* Ca₃FeScGe₃O₁₂ (Ia-3): ML-r²SCAN+U bulk modulus 154 GPa
* BiW2Se3OBr2Cl (P-1): ML-r²SCAN bulk modulus 23.3 GPa
* Pa₂CuGe₂ (P4/mbm): ML-r²SCAN bulk modulus 120 GPa
* BaTeS₃ (P2₁2₁2₁): ML-r²SCAN+rVV10 bulk modulus 28.9 GPa
* Co₆SiO₈ (Cmmm): ML-r²SCAN+rVV10 bulk modulus 190 GPa
* CaLaRhGa (Amm2): ML-r²SCAN bulk modulus 54 GPa
* CaAg₃Ga₂ (Cmmm): ML-r²SCAN bulk modulus 76 GPa
* SrIrGa₃Al (Pmma): ML-r²SCAN bulk modulus 78 GPa
* SrHfGe2O7 (C2): ML-r²SCAN bulk modulus 126 GPa
* NpMn₂As₅W₁₂ (C2): ML-r²SCAN bulk modulus 205 GPa
* CaPt₇Cu₂₄ (R-3m): ML-r²SCAN bulk modulus 167 GPa
* CaZnO₂ (Pmmn): ML-r²SCAN bulk modulus 136 GPa
* AgGeAsS (R3m): ML-r²SCAN bulk modulus 63 GPa
* Ta₆BeCoN₈ (I4/mmm): ML-r²SCAN bulk modulus 316 GPa
* Nb2CTeSe (P3m1): ML-r²SCAN+rVV10 bulk modulus 69 GPa
* LaBi₂ (Pnnm): ML-r²SCAN+rVV10 bulk modulus 52 GPa
* Zn₄H₃ (Pm-3m): ML-r²SCAN bulk modulus 73 GPa
* Tl3LiI6 (P21/c): ML-r²SCAN+rVV10 bulk modulus 17.0 GPa
* CuCa4O5 (P-1): ML-r²SCAN+U bulk modulus 117 GPa
* RhPtGaSb (Pmn21): ML-r²SCAN+rVV10 bulk modulus 158 GPa
* Y4Ga10Cu4Pd (P6mm): ML-r²SCAN bulk modulus 99 GPa
* Cs₃NaLi₃Be₂I₉Cl₂ (P1): ML-r²SCAN+rVV10 bulk modulus 13.3 GPa
* MgP₆Al (P4/mmm): ML-r²SCAN bulk modulus 72 GPa
* BaMg₂Al (Cmcm): ML-r²SCAN bulk modulus 29.6 GPa